amorphous Zr35Mg34In20B11 oxide / ML-r²SCAN (remark: a learned potential made the glass) / low-frequency dielectric constant 15.9
amorphous Ni40Mo29Hf26Si5 oxide / ML-r²SCAN (remark: a learned potential made the glass) / low-frequency dielectric constant 13.7
scandium-germanium-silicon-selenium glass (29 at.% Sc, 26 at.% Ge, 19 at.% Si and 26 at.% Se) / ML-r²SCAN (remark: a learned potential made the glass) / low-frequency dielectric constant 19.0
Zn₂₇.₅In₁₁.₂W₄.₃O₅₇.₁ glass / ML-r²SCAN (remark: a learned potential made the glass) / low-frequency dielectric constant 15.6
Al₂₆.₆Si₈.₃P₆.₆O₂₉.₂N₂₉.₂ glass / ML-r²SCAN (remark: a learned potential made the glass) / low-frequency dielectric constant 8.7
amorphous Sn84Hf16 oxynitride with 74% N / ML-r²SCAN (remark: a learned potential made the glass) / low-frequency dielectric constant 22.3
bismuth-tellurium glass (21 at.% Bi and 79 at.% Te) / ML-r²SCAN (remark: a learned potential made the glass) / low-frequency dielectric constant 39.7
amorphous Ge76Ni24 oxide / ML-r²SCAN (remark: a learned potential made the glass) / low-frequency dielectric constant 7.17